Approximate values from a learned model:

ZrIr6La5 (space group Cmmm) was studied in ML-DFT (r2SCAN), where its plasma frequency equals 3.9 eV.